Properties predicted by machine learning for materials that may not exist (not simulated directly).

formula & space group & system & functional & remark & ε(0/−) − E$_{v}$ [eV] \\
\hline
Sc3Cu3GeS8 & I4/mmm & C on S's site & ML-HSE & further charges may be stable & 0.40 \\
hexagonal aluminum nitride & No. 186 & aluminum-site bismuth & ML-PBE0 & further charges may be stable & 5.16 \\
CsNiSbS$_{3}$ & P2$_{1}$2$_{1}$2$_{1}$, No. 19 & Ni$_{Cs}$ & ML-r²SCAN with HSE06 band edges & further charges may be stable & 1.58 \\
BeZnGe2As4 & I-4 & Li on Zn's site & ML-r²SCAN with HSE06 band edges & further charges may be stable & 0.02 \\
MnSiO$_{3}$ clinopyroxene & - & V$_{Si}$ & ML-r²SCAN with HSE06 band edges & further charges may be stable & 1.43 \\
gallium nitride GaN & P6$_{3}$mc, No. 186 & Mg$_{Ga}$ & ML-r²SCAN with HSE06 band edges & further charges may be stable & 0.31 \\
B18Te7Se4O42 & I-4m2 & B on Te's site & ML-HSE & further charges may be stable & 1.56 \\
barium hafnium oxide Ba$_{4}$Hf$_{3}$O$_{10}$ & I4/mmm, No. 139 & K$_{Ba}$ & ML-r²SCAN with HSE06 band edges & further charges may be stable & 0.76 \\
BaLaInSiO$_{6}$ & F-43m, No. 216 & La$_{i}$ & ML-HSE & further charges may be stable & 4.41 \\
Ge$_{2}$SiO$_{6}$ & C2/c, No. 15 & P$_{Si}$ & ML-r²SCAN with HSE06 band edges & further charges may be stable & 4.82 \\
AlGa$_{4}$Si$_{2}$As$_{4}$P & P-43m, No. 215 & V$_{As}$ & ML-r²SCAN+rVV10 with HSE06 band edges & further charges may be stable & 0.78 \\
potassium arsenide KAs$_{2}$ & Pc, No. 7 & Mn$_{As}$ & ML-HSE & further charges may be stable & 0.68 \\
C$_{12}$H$_{10}$NiO$_{5}$Te & C2/c, No. 15 & V$_{H}$ & ML-r²SCAN+rVV10 with HSE06 band edges & further charges may be stable & 2.49 \\
barium strontium calcium bromide BaSrCaBr$_{6}$ & P-31c, No. 163 & Br$_{i}$ & ML-HSE & further charges may be stable & 1.90 \\
lithium beryllium nitride LiBeN & P2$_{1}$/c, No. 14 & Ir$_{Be}$ & ML-r²SCAN with HSE06 band edges & further charges may be stable & 2.82 \\
orthorhombic KRb2YSi6O15 & Imma & potassium vacancy & ML-r²SCAN with HSE06 band edges & further charges may be stable & 1.69 \\